Approximate values from a learned model for possibly hypothetical materials (not simulated directly).

ML-r2SCAN predicts that NiZrTiS₄ (Cmcm) has an interband ε2 (5 eV) of 6.7.
ML-r2SCAN gives a (100)-oriented surface of LiPO₃ (Pnma) a tensile surface stress averaged over directions of -0.1 N/m.
ML-r2SCAN+rVV10 gives C₇H₁₀BrNO₄S (P1̄) an electron density of states mass of 6 m_e.
ML-r2SCAN+rVV10 gives TcTe₂ (R3m) a zero point energy of 28 meV/atom.
ML-HSE06 predicts that CrTeO₄ (I4₁md) has a magnetisation of 0.08 T.
ML-r2SCAN+rVV10 predicts that chromium(110)/yttrium orthoaluminate (010) has a spacing of 1.5 Å.
ML-r2SCAN predicts that Pt₇Sn₂Ni₃Sr₆ (Cmme) has a mean field temperature of 101 K.
ML-r2SCAN predicts that ZrTiGaAg5 (Imm2) has a states at the Fermi level of 0.41 per eV per atom.
ML-r2SCAN gives Co₁₇In₂Sc₁₂Mg₅ (R3̄m) a lowest plasmon of 14 eV.
ML-r2SCAN predicts that Nb₂C (Pbcn) has an elastic constant (C66) of 118 GPa.
ML-r2SCAN gives a (201̄)-oriented surface of InAlMg₄Sb₂N₈ (C2) a filled surface states above valence top of 0.46 eV.
ML-r2SCAN gives Ta₃Ni₅ (P4/mmm) an elastic constant (C33) of 359 GPa.
ML-r2SCAN predicts that GaAlSeS₂ (C2/m) has a hole mass (along c) of 2.8 m_e.
ML-r2SCAN predicts that Fe₂Cr₂EuLiSb₃ (I4/mmm) has a reflectance (633 nm) of 42 %.
ML-r2SCAN predicts that AuY₄O₂ (Cmcm) has a reflectance (550 nm) of 47 %.
ML-r2SCAN+rVV10 with HSE06 band edges gives P-3m1 Hf2N2S(0001) on Fm-3m Cs2SnCl6(110) a conduction offset (film less substrate) of 0.7 eV.